Estimated by a model fitted to DFT

compound  functional  remark  work of separation W_sep [J/m^2]
Fd-3m ScNi2(111) on Pm-3m FeNi3(100)  ML-estimated r2SCAN+rVV10  -  4.47
TiN(001) on TiSi-terminated Ti5Si3(10−11)  ML-estimated r2SCAN+rVV10  this method has passed no lab check, and failed one on pairs that react  1.85
P-4m2 AlGaAs2(001) [zincblende (100)] on Pnma SrSnO3(010)  ML-estimated r2SCAN+rVV10  -  1.52
rhombohedral Ba3As2O8(0001) on a rhombohedral ZnSnF6(01-12) substrate  ML-estimated r2SCAN+rVV10  -  0.35
Fm-3m Cu(111) on Pnma ThSe2(001)  ML-estimated r2SCAN+rVV10  this method failed a lab check: work of separation  1.56
tetragonal MgSiAs2(101) on a tetragonal ZnGa2Te4(001) substrate  ML-estimated r2SCAN+rVV10  -  1.06
Pnma SrHfO3(001) on P2/c ScNbO4(010)  ML-estimated r2SCAN+rVV10  -  1.33
AlB2-type ThNi2(0001) on a cubic Sr3SnO(110) substrate  ML-estimated r2SCAN+rVV10  -  1.9
Ccce AuSn4(010) on I4/mmm WSi2(001)  ML-estimated r2SCAN+rVV10  -  1.83
hexagonal Zr5Si3(10-10) on a cubic antiperovskite Ca3PN(110) substrate  ML-estimated r2SCAN+rVV10  this method failed a lab check: work of separation  1.49
orthorhombic HfSi2(010) on a C49 ZrSi2(001) substrate  ML-estimated r2SCAN+rVV10  -  2.94
fcc Cu(111) on a hexagonal NbB2(11-20) substrate  ML-estimated r2SCAN+rVV10  -  3.42
P4132 Nb3Al2C(110) on P4132 Ta3Al2C(110)  ML-estimated r2SCAN+rVV10  -  6.02
Fddd TiSi2(010) on Pmn21 Te2SO7(010)  ML-estimated r2SCAN+rVV10  this method failed a lab check: work of separation  0.82
Al3Sc(111) on W5Si3(101)  ML-estimated r2SCAN+rVV10  this method has passed no lab check, and failed one on pairs that react  3.36
Sn(100) on Ta2O5(111)  ML-estimated r2SCAN+rVV10  this method failed a lab check: a work of adhesion's change between two substrates  0.46
P63/mmc VP(10-10) on C2/m TiO(20-1)  ML-estimated r2SCAN+rVV10  -  2.18
cubic ScS(100) on a tetragonal Ta2B(101) substrate  ML-estimated r2SCAN+rVV10  -  2.93
hexagonal Tm(0001) on a cubic Mg2Sn(111) substrate  ML-estimated r2SCAN+rVV10  this method failed a lab check: work of separation  1.7
Pa-3 CuS2(100) on Fm-3m SrCl2(111)  ML-estimated r2SCAN+rVV10  this method failed a lab check: work of separation  0.32
Im-3m Nb(110) on I4/mmm BaO2(001)  ML-estimated r2SCAN+rVV10  this method failed a lab check: work of separation  5.61
antifluorite Rh2P(111) on a bcc W(111) substrate  ML-estimated r2SCAN+rVV10  -  4.57
cubic TaN(100) on a rock-salt NdS(100) substrate  ML-estimated r2SCAN+rVV10  -  1.25
cubic NiAl(110) on a Th3P4-type Th3Sb4(110) substrate  ML-estimated r2SCAN+rVV10  this method failed a lab check: work of separation  1.86
Nb(110) on layered boron nitride-structured BN(0001)  ML-estimated r2SCAN+rVV10  this method failed its lab check  0.45
Pt(001) on SrMoO4(001)  ML-estimated r2SCAN+rVV10  this method failed a lab check: a work of adhesion's change between two substrates  0.82
L12 NbIr3(100) on an orthorhombic Na2S5(110) substrate  ML-estimated r2SCAN+rVV10  this method failed a lab check: work of separation  2.94
cubic LaSn3(100) on a tetragonal Ta4N5(001) substrate  ML-estimated r2SCAN+rVV10  -  2.02
fcc Ni(100) on a TiSi2(010) (Fddd) substrate  ML-estimated r2SCAN+rVV10  -  4.58
hexagonal Mo2GaC(0001) on a hexagonal Li3As(0001) substrate  ML-estimated r2SCAN+rVV10  this method failed a lab check: work of separation  1.59
hexagonal LiO(0001) on a monoclinic CaGa4O7(100) substrate  ML-estimated r2SCAN+rVV10  -  1.26
monoclinic CuAl(001) on a cubic TiNiSn(110) substrate  ML-estimated r2SCAN+rVV10  this method failed a lab check: work of separation  2.83